# Output of a DFT surrogate for real and hypothetical materials

trigonal AlPO<sub>4</sub>(0001)/hexagonal CaIn<sub>2</sub>P<sub>2</sub>(0001); ML-r2SCAN+rVV10 (remark: this method failed a lab check); work of separation (WoS) 1.60 J/m^2
Tb<sub>3</sub>CuSiS<sub>7</sub> [P6<sub>3</sub>]; ML-DFT-r2SCAN; electron band mass 0.79 m₀
AgTaO<sub>3</sub>/Pb<sub>0.5</sub>Ba<sub>0.5</sub>SnO<sub>3</sub> heterojunction grown on CaZr<sub>0.75</sub>Ti<sub>0.25</sub>O<sub>3</sub>(001); an ML model of a dielectric-dependent hybrid + SOC (remark: this method failed a lab check); band offset CBM(Ba<sub>0.5</sub>Pb<sub>0.5</sub>SnO<sub>3</sub>) − CBM(AgTaO<sub>3</sub>) -0.49 eV
TiMnRhSn [F-43m]; ML-DFT-r2SCAN; plasma frequency ω<sub>p</sub> 2.29 eV
Zr<sub>8</sub>Co<sub>2</sub>Ni [C2/m]; ML-DFT-r2SCAN; bulk modulus K 107 GPa
La<sub>18</sub>YAl<sub>38</sub>Rh<sub>3</sub> [Im-3m], (321)-oriented surface; ML-DFT-r2SCAN; surface energy σ 1.18 J/m^2
amorphous SiO<sub>2</sub>/HfO<sub>2</sub> gate stack with 10.9×10¹⁴ cations/cm² in its GaO_x dipole layer; ML-DFT-r2SCAN (remark: a learned potential made the glass; this method failed a lab check; the HfO2 is largely crystalline); ΔVt 0.134 V
MgInAlS<sub>4</sub> [Imma], (110)-oriented surface; ML-DFT-r2SCAN; ionization potential (IP) 6.20 eV
Rh<sub>2</sub>Be<sub>2</sub>Ag [I4/mmm], (001)-oriented surface; an ML model of the study of adsorption in HSE06+D4 (starting from r2SCAN's structures); energy of adsorption of CO from the D4-corrected HSE06 hybrid functional -1.31 eV
Ta2Co3P [P63/mmc]; ML-DFT-r2SCAN; G 151 GPa
LaYO3/BaSnO3 on NdScO3(001); an ML model of a dielectric-dependent hybrid + SOC (remark: this method failed a lab check); band offset VBM(LaYO<sub>3</sub>) − VBM(BaSnO<sub>3</sub>) 0.65 eV
Ti<sub>2</sub>CCl<sub>2</sub> contact to monolayer α-In<sub>2</sub>Se<sub>3</sub> (octahedral In down); ML-r2SCAN+rVV10 with HSE06 band edges (remark: this method failed a lab check); E<sub>c</sub> − E<sub>F</sub> at the interface -0.15 eV
orthorhombic Ta<sub>5</sub>B<sub>6</sub>(111) deposited on orthorhombic GeAsSe(001); ML-r2SCAN+rVV10 with HSE06 band edges (remark: this method failed a lab check); E<sub>c</sub> − E<sub>F</sub> at the interface 1.15 eV
cubic Rb<sub>2</sub>O(111)/tetragonal SrO<sub>2</sub>(001) heterointerface; ML-r2SCAN+rVV10 with HSE06 band edges; band offset VBM(Rb<sub>2</sub>O) − VBM(SrO<sub>2</sub>) 3.20 eV
LaDy<sub>3</sub>In<sub>12</sub>O<sub>24</sub> [Pm]; ML-DFT-r2SCAN; electron band mass 0.29 m₀
CoSb<sub>2</sub> [Pbca]; ML-DFT-r2SCAN; G 76 GPa
C<sub>7</sub>H<sub>8</sub>ClNO [P2<sub>1</sub>/c], V<sub>O</sub> migration, ion charge: -2, path: the easiest; ML-r2SCAN on a learned potential's paths; migration energy barrier 1.14 eV
a-Zr<sub>24.1</sub>Sr<sub>17.9</sub>Sc<sub>2.7</sub>O<sub>25.4</sub>N<sub>29.9</sub>; ML-r2SCAN+rVV10 (remark: a learned potential made the glass); energy of formation ΔE<sub>f</sub> -2.37 eV/atom
interface between Ti<sub>3</sub>Ir and HfO<sub>2</sub>; ML-DFT-r2SCAN (remark: a learned potential made the glass); unrelaxed W<sub>ad</sub> 3.78 J/m^2
Cd<sub>0.6875</sub>Zn<sub>0.3125</sub>Se/In<sub>0.125</sub>Al<sub>0.6875</sub>Ga<sub>0.1875</sub>As heterojunction grown on InP(110); ML-HSE06 + SOC (remark: this method failed a lab check); band offset VBM(Zn<sub>0.3125</sub>Cd<sub>0.6875</sub>Se) − VBM(In<sub>0.125</sub>Al<sub>0.6875</sub>Ga<sub>0.1875</sub>As) -0.62 eV
BaIrSi<sub>3</sub> [I4mm], (110)-oriented surface; ML-DFT-r2SCAN; surface energy σ 0.97 J/m^2
Nd<sub>3</sub>WCr<sub>2</sub>B<sub>12</sub> [C2/m], (13-3)-oriented surface; ML-DFT-r2SCAN; E<sub>vac</sub> − E<sub>F</sub> 3.71 eV
cubic Pd<sub>3</sub>Sn(111) deposited on TiO<sub>2</sub>(101) [I4<sub>1</sub>/amd]; ML-r2SCAN+rVV10 with HSE06 band edges (remark: this method failed a lab check); E<sub>c</sub> − E<sub>F</sub> at the interface 0.22 eV
Bi2PtGa3Al4 [P-4m2]; ML-DFT-r2SCAN; plasma frequency ω<sub>p</sub> 5.13 eV